ML estimates (not simulated directly):

With ML-r2SCAN, we obtain for monoclinic CoGa2Sc8 (C2/m) a L* value of 76.1. With ML-r2SCAN, we obtain for orthorhombic Ag2Bi3Mn4STe2 (Pmmn) a L* value of 75.7. With ML-r2SCAN, we obtain for tetragonal Hf6Mn9Se3Te8 (P-4m2) a L* value of 67.9. With ML-r2SCAN, we obtain for cubic AgSbV6 (Pm-3) a L* value of 79.9. Calculations on monoclinic Cr2Ni3Rh4 (C2/m) with ML-r2SCAN yield a L* value of 86.5. With ML-r2SCAN, we obtain for monoclinic Ge4IrRh (C2/c) a L* value of 75.7. Calculations on CrMnRh4Al2 (P4/mmm) with ML-r2SCAN yield a L* value of 78.4. Calculations on trigonal CaGeSn (P3m1) with ML-r2SCAN yield a L* value of 75.9.